Rough figures, taken from calculations and perturbed at random

{"formula": "HfZrO4 (HZO)", "sg": "No. 7", "case": "Sc–Ga complex (Sc_Hf–Ga_Hf), an ordered alloy", "xc": "approximate HSE06", "remark": "the host may rearrange around Ga_Hf–Sc_Hf(0)", "ε(0/2-) − E_v [eV]": 0.92}
{"formula": "GaN (gallium nitride)", "case": "As–As complex (As_N–As_N)", "xc": "approximate HSE06", "ε(1+/0) − E_v [eV]": 0.96}